ML-r2SCAN gives Mg3Au12C [P4/mmm] a formation energy with SOC of -0.19 eV atom⁻¹.